Crystal; Method; Remark; ΔVth [V]
a-SiO₂/a-HfO₂ heterostructure with a ternary oxide interlayer of 75 cation% Y and 25 cation% Ac; ML-DFT (r2SCAN); "a learned potential made the glass; this method failed a lab check; the HfO2 is largely crystalline"; -0.459
amorphous SiO2/HfO2 with an oxide layer of 50% Ag and 50% Li; ML-DFT (r2SCAN); "a learned potential made the glass; this method failed a lab check; the HfO2 is largely crystalline"; -1.018
amorphous SiO2/HfO2 with an oxide layer of 50% La and 50% Ti; ML-DFT (r2SCAN); "a learned potential made the glass; this method failed a lab check; the HfO2 is largely crystalline"; -0.355
a-SiO₂/a-HfO₂ heterostructure with a ternary oxide interlayer of 50 cation% Li and 50 cation% Rb; ML-DFT (r2SCAN); "a learned potential made the glass; this method failed a lab check; the HfO2 is largely crystalline"; -1.609
amorphous SiO₂/HfO₂ with a dipole layer of Sc oxide (3.6×10¹⁴ cations/cm²); ML-DFT (r2SCAN); "a learned potential made the glass; this method failed a lab check; the HfO2 is largely crystalline"; -0.118
amorphous SiO2/HfO2 with an oxide layer of 75% Tb and 25% La; ML-DFT (r2SCAN); "a learned potential made the glass; this method failed a lab check; the HfO2 is largely crystalline"; -0.477
a-SiO₂/a-HfO₂ heterostructure with a ternary oxide interlayer of 75 cation% Dy and 25 cation% Pr; ML-DFT (r2SCAN); "a learned potential made the glass; this method failed a lab check; the HfO2 is largely crystalline"; -0.449
amorphous SiO2/HfO2 with an oxide layer of 75% B and 25% Ge; ML-DFT (r2SCAN); "a learned potential made the glass; this method failed a lab check; the HfO2 is largely crystalline"; -0.151
amorphous SiO2/HfO2 with an oxide layer of 75% Sn and 25% Al; ML-DFT (r2SCAN); "a learned potential made the glass; this method failed a lab check; the HfO2 is largely crystalline"; 0.023
a-SiO₂/a-HfO₂ heterostructure with a ternary oxide interlayer of 75 cation% Ba and 25 cation% Bi; ML-DFT (r2SCAN); "a learned potential made the glass; this method failed a lab check; the HfO2 is largely crystalline"; -1.297
amorphous SiO2/HfO2 with an oxide layer of 50% Gd and 50% Sr; ML-DFT (r2SCAN); "a learned potential made the glass; this method failed a lab check; the HfO2 is largely crystalline"; -0.859
a-SiO₂/a-HfO₂ heterostructure with a ternary oxide interlayer of 75 cation% Zr and 25 cation% Mg; ML-DFT (r2SCAN); "a learned potential made the glass; this method failed a lab check; the HfO2 is largely crystalline"; -0.137
a-SiO₂/a-HfO₂ heterostructure with a ternary oxide interlayer of 50 cation% Mg and 50 cation% Sr; ML-DFT (r2SCAN); "a learned potential made the glass; this method failed a lab check; the HfO2 is largely crystalline"; -0.820
amorphous SiO₂/HfO₂ with a dipole layer of In oxide (3.6×10¹⁴ cations/cm²); ML-DFT (r2SCAN); "a learned potential made the glass; this method failed a lab check; the HfO2 is largely crystalline"; -0.168
a-SiO₂/a-HfO₂ heterostructure with a ternary oxide interlayer of 75 cation% Ca and 25 cation% Ag; ML-DFT (r2SCAN); "a learned potential made the glass; this method failed a lab check; the HfO2 is largely crystalline"; -1.034
a-SiO₂/a-HfO₂ heterostructure with a ternary oxide interlayer of 75 cation% Dy and 25 cation% Tc; ML-DFT (r2SCAN); "a learned potential made the glass; this method failed a lab check; the HfO2 is largely crystalline"; -0.334